ML-r2SCAN+rVV10 gives amorphous Si89Li11 oxide (remark: a learned potential made the glass) a formation energy of -2.94 eV/atom.
ML-r2SCAN+rVV10 predicts that Al2O3–SiO2–K2O glass (33.1 mol% Al2O3, 46.2 mol% SiO2, 20.8 mol% K2O) (remark: a learned potential made the glass) has a formation energy of -2.98 eV/atom.
ML-r2SCAN+rVV10 predicts that Si0.35Zr0.31Al0.18Sr0.16O0.8N0.63 glass (remark: a learned potential made the glass) has a formation energy of -2.42 eV/atom.
ML-r2SCAN predicts that amorphous Fe65Ti17B18 (remark: a learned potential made the glass) has a formation energy of -0.04 eV/atom.
ML-r2SCAN+rVV10 gives amorphous Ti37La32Ta31 oxide (remark: a learned potential made the glass) a formation energy of -3.41 eV/atom.
ML-r2SCAN+rVV10 predicts that TiO2–BaO glass (66 mol% TiO2, 34 mol% BaO) (remark: a learned potential made the glass) has a formation energy of -3.39 eV/atom.
ML-r2SCAN+rVV10 gives glassy Ti70Al19In11 (at.%) (remark: a learned potential made the glass) a formation energy of -0.10 eV/atom.
ML-r2SCAN gives glassy Ni51Zr22W14P13 (at.%) (remark: a learned potential made the glass) a formation energy of -0.39 eV/atom.
ML-r2SCAN+rVV10 gives amorphous Sb45As10Se25S20 (remark: a learned potential made the glass) a formation energy of -0.10 eV/atom.
ML-r2SCAN predicts that amorphous Ca77Al14B9 (remark: a learned potential made the glass) has a formation energy of -0.01 eV/atom.
ML-r2SCAN+rVV10 gives Al2O3–GeO2–B2O3 glass (77.1 mol% Al2O3, 16.5 mol% GeO2, 6.4 mol% B2O3) (remark: a learned potential made the glass) a formation energy of -3.00 eV/atom.
ML-r2SCAN+rVV10 predicts that S75Ge25 glass (remark: a learned potential made the glass) has a formation energy of -0.19 eV/atom.
ML-r2SCAN+rVV10 gives amorphous Ta64Sc36 oxide (remark: a learned potential made the glass) a formation energy of -3.29 eV/atom.
ML-r2SCAN gives amorphous Fe91Nb9 (remark: a learned potential made the glass) a formation energy of 0.14 eV/atom.
ML-r2SCAN+rVV10 predicts that Si0.55Zr0.45O1.06N0.62 glass (remark: a learned potential made the glass) has a formation energy of -2.49 eV/atom.
ML-r2SCAN predicts that amorphous Ca37Mg61La2 (remark: a learned potential made the glass) has a formation energy of 0.01 eV/atom.
ML-r2SCAN+rVV10 gives SiO2–BaO–HfO2 glass (37 mol% SiO2, 34 mol% BaO, 29 mol% HfO2) (remark: a learned potential made the glass) a formation energy of -3.36 eV/atom.
ML-r2SCAN+rVV10 predicts that amorphous Si72Al28 oxynitride with 55% N (remark: a learned potential made the glass) has a formation energy of -1.91 eV/atom.
ML-r2SCAN+rVV10 predicts that Ga2O3–Al2O3 glass (68 mol% Ga2O3, 32 mol% Al2O3) (remark: a learned potential made the glass) has a formation energy of -2.38 eV/atom.
ML-r2SCAN+rVV10 predicts that Lu0.6La0.4O1.13N0.25 glass (remark: a learned potential made the glass) has a formation energy of -3.26 eV/atom.
ML-r2SCAN+rVV10 gives As21Se33S46 glass (at.%) (remark: a learned potential made the glass) a formation energy of 0.03 eV/atom.
ML-r2SCAN+rVV10 predicts that Ge4P8Te88 glass (at.%) (remark: a learned potential made the glass) has a formation energy of 0.14 eV/atom.
ML-r2SCAN+rVV10 predicts that B55Si45 glass (2.279 g/cc) (remark: a learned potential made the glass) has a formation energy of 0.31 eV/atom.
ML-r2SCAN+rVV10 gives Si9Te91 glass (at.%) (remark: a learned potential made the glass) a formation energy of 0.10 eV/atom.